Rough figures, taken from calculations and perturbed at random

According to approximate HSE06, substitutional Si on the Hf site paired with substitutional Ta on the Hf site (Si(Hf)–Ta(Hf)) in o-hafnium oxide [Pca2₁] (remark: some electrons of Si_Hf–Ta_Hf(-7) may be the host's own; Si_Hf–Ta_Hf(-7) may not be converged; some electrons of Ta_Hf(-5) may be the host's own; Ta_Hf(-5) may not be converged) has a binding energy Eb for Si(Hf)²⁻ + Ta(Hf)⁵⁻ -> (Si(Hf)–Ta(Hf))⁷⁻ (positive = bound) of -1 eV.

At the approximate HSE06 level, substitutional Sc on the Ga site paired with a native Ga interstitial (Sc(Ga)–Gaᵢ) in gallium nitride (remark: the host may rearrange around Sc_Ga–Ga_i(-1)) shows a binding energy Eb for EF at the CBM (positive = bound) of 0.82 eV.